crystal; symmetry; system; method; remark; result
P2S5; C2/c; -; ML-r2SCAN; -; mean linear CTE at room temperature 22.4 10⁻⁶/K
CdSnO3; No. 161; neutral V_O defect, at the O-rich extreme; ML-r2SCAN; -; ΔE_f 3.90 eV
CuCdSi3As5; No. 43; -; ML-r2SCAN+rVV10; -; hole effective mass m_h* 0.36 mₑ
Cs6Pu9MgZn8O42; No. 166; -; ML-r2SCAN; -; hole effective mass m_h* 11.2 mₑ
cubic TiW(111) [bcc (111)]/orthorhombic Cu2GeTe3(121) interface; -; -; ML-r2SCAN+rVV10; this method failed a lab check; work of separation W_sep 3.34 J/m2
Zr9Sc2Nb3V4Ru18C24; No. 2; -; ML-r2SCAN; -; elastic shear modulus 137 GPa
Fe2Al5; P63/mmc; (10-10) surface; ML-r2SCAN; -; workfunction 4.30 eV
PuMo2In; No. 225; -; ML-r2SCAN; -; ρ(300 K) 71 micro-ohm cm
Na2Mg3F8; No. 12; -; ML-r2SCAN; -; B_0 57 GPa
interface between amorphous La0.9Y0.1O1.09N0.27 and GaN; -; -; ML-r2SCAN with hybrid band edges; "a learned potential made the glass; this method failed a lab check"; CBO (insulator minus the semiconductor) 0.81 eV
BeSiP2; I-42d; (110) surface; ML-RPBE; -; DFT (RPBE) adsorption energy for N* 0.66 eV
KSc3Hf2N6; No. 164; Pt_Hf defect; ML-r2SCAN with HSE06 band edges; further charges may be stable; (1−/0) CTL above the VBM 1.01 eV